Properties predicted by machine learning for possibly hypothetical materials

Calculations on 1L-GeS/Nb (110) with ML-r2SCAN+rVV10 yield an unrelaxed work of separation W_sep of 4.92 J/m^2.
With ML-r2SCAN+rVV10, we obtain for 1L-HfSe2/Cu (111) an unrelaxed work of separation W_sep of 0.88 J/m^2.